These calculated values have been blurred a little, so none is exact

Crystal & Space group & Case & Functional & Remark & Result \\
\hline
HfZrO4 & Pc & F on O's site next to Ti on Hf's site, an ordered alloy & approximate hybrid DFT (HSE06) & - & transition level above valence band (+1/0) 3.15 eV \\
AlN & - & $\mathrm{Be_{Al}}$-$\mathrm{Zr_{Al}}$ complex & approximate hybrid DFT (HSE06) & - & transition level above valence band (0/-1) 5.39 eV \\
wurtzite GaN & P63mc & C on Ga's site next to S on N's site & approximate hybrid DFT (HSE06) & - & transition level above valence band (+2/+1) 2.15 eV \\
HfSiO4 & I41/amd & La on Hf's site next to a vacancy of O & approximate hybrid DFT (HSE06) & - & transition level above valence band (+1/-1) 3.91 eV \\
corundum (Al$_{2}$O$_{3}$) & - & $\mathrm{Si_{Al}}$-$\mathrm{O_{i}}$ complex & approximate hybrid DFT (HSE06) & - & transition level above valence band (+2/+1) 0.74 eV \\
monoclinic HfO2 & P21/c & F on O's site next to Nb on Hf's site & approximate hybrid DFT (HSE06) & - & transition level above valence band (+1/0) 4.67 eV \\
h-BN & - & $\mathrm{Al_{B}}$-$\mathrm{Mg_{B}}$ complex & approximate hybrid DFT (HSE06) & Al_B–Mg_B(0) has rearranged away from the named sites; Al_B–Mg_B(-1) is lower with its parts further apart & transition level above valence band (0/-1) 1.63 eV \\
4H-SiC & P6$_{3}$mc, #186 & $\mathrm{S_{C}}$-$\mathrm{Sc_{Si}}$ complex & approximate hybrid DFT (HSE06) & at or just beyond a band edge in HSE06 & transition level above valence band (+1/-1) 2.92 eV \\
zincblende SiGe & - & $\mathrm{As_{Si}}$-$\mathrm{Va_{Si}}$ complex, ordered alloy phase & approximate hybrid DFT (HSE06) & As_Si–v_Si(-1) can rearrange into a lower defect; As_Si–v_Si(-2) can rearrange into a lower defect & transition level above valence band (-1/-2) 1.17 eV \\
β-Si3N4 & P63/m & P on Si's site next to a vacancy of Si & approximate hybrid DFT (HSE06) & the host may rearrange around P_Si–v_Si(-1); the host may rearrange around P_Si–v_Si(-2); P_Si–v_Si can rearrange into a lower defect & transition level above valence band (-1/-2) 3.21 eV \\